Predictions of a model fitted to DFT for materials that may not exist (not simulated directly):

Calculations on trigonal MgCl2 (0001) deposited on cubic Th (100) with ML-r2SCAN+rVV10 (remark: this method failed a lab check) yield an interfacial work of separation of 0.3 J m⁻². With ML-r²SCAN, we obtain for a La2Sb contact on AlGaSb2 (110) an interfacial energy per unit area (γ_int) of -0.7 J m⁻². With ML-r2SCAN with HSE06 band edges, we obtain for a MgIr2 contact on β-Ga2O3 (100) (remark: this method failed a lab check) an n-type SBH of 0.3 eV. With ML-r2SCAN+rVV10, we obtain for tetragonal SrMoO4 (112) deposited on cubic CaSe (100) (remark: this method failed a lab check) an interfacial work of separation of 0.6 J m⁻². With ML-r2SCAN with HSE06 band edges, we obtain for an YIn contact on BeTe (001) (remark: this method failed a lab check) an n-type SBH of 1.2 eV. Calculations on the As8La7 (010) surface (space group P-1) with ML-RPBE yield an adsorption energy of atomic hydrogen at the GGA-RPBE level of -0.2 eV. With ML-r2SCAN+rVV10, we obtain for tetragonal PrSF (001) deposited on cubic Si (110), lattice match 3 (remark: this method failed a lab check) an interfacial work of separation of 1.0 J m⁻². Calculations on H12LaO12Sc3 (space group P4/mmm) with ML-r²SCAN yield a high-frequency dielectric constant ε∞ of 3.1. Calculations on cubic CuS2 (100) deposited on rhombohedral NaHF2 (01-12) with ML-r2SCAN+rVV10 (remark: this method failed a lab check) yield an interfacial work of separation of 0.2 J m⁻². Calculations on the trigonal MgI2 (0001)/tetragonal TeO2 (101) heterointerface with ML-r2SCAN+rVV10 with HSE06 band edges yield a valence band offset Ev(MgI2) − Ev(TeO2) of 0.3 eV. With ML-G0W0 with spin-orbit coupling, we obtain for As3SbSi2 (space group C2/m) an estimated electronic band gap of 1.5 eV. With ML-HSE06, we obtain for Sr7Mg2Sb2Te6 (space group P-3m1) an estimated electronic band gap of 1.8 eV. Calculations on HfY (space group P-6m2) with ML-r²SCAN yield a shear modulus G of 38 GPa. With ML-r²SCAN, we obtain for a neutral Y monovacancy (VY) in PtYZn5 (space group P4/mmm) (Y-rich growth conditions) a ΔEf of 2.9 eV. With ML-r²SCAN, we obtain for Ba4GeKSe4 (space group P-1) a clamped-ion permittivity ε∞ computed with the r2SCAN functional of 5.2. Calculations on Hg0.1875Zn0.8125S0.25Se0.75/Al0.25Ga0.75As0.875P0.125, strained to In0.25Al0.75As (110) with ML-HSE06 with spin–orbit coupling (remark: this method failed a lab check) yield a conduction band offset Ec(Al0.25Ga0.75As0.875P0.125) − Ec(Hg0.1875Zn0.8125S0.25Se0.75) of 0.4 eV. With ML-r2SCAN+rVV10, we obtain for monolayer HfS2 supported on Al (111) an energy per unit area to separate the interface into unrelaxed slabs of 0.5 J m⁻². With ML-r2SCAN+U, with HSE06's ε∞, we obtain for CrO4Ta (space group P2/m) an εs of 29. With ML-r2SCAN+rVV10, we obtain for amorphous Ta68Si21Hf11 oxide (remark: a learned potential made the glass) a ρ of 6.6 g cm⁻³. Calculations on the (112) surface of NiPd2Zn (space group P4/mmm) with ML-r²SCAN yield a workfunction of 4.6 eV. Calculations on LuNi3Ti10Zn (space group P6/mmm) with ML-r²SCAN yield an incompressibility of 123 GPa. Calculations on S on Br's site in Mo3SeBr7 (space group P3m1) with ML-HSE06 (remark: further charges may be stable) yield an acceptor ionization energy (-/0) of 1.2 eV. Calculations on a Se monovacancy (VSe) in Ag2BeRuSe4 (space group I-4) with ML-DD-RSH-CAM (remark: further charges may be stable) yield a (0/+) defect level above the top of the valence band of 0.5 eV. With ML-r2SCAN+rVV10, we obtain for monolayer MoSi2N4 supported on As (01-12) an energy per unit area to separate the interface into unrelaxed slabs of 0.3 J m⁻².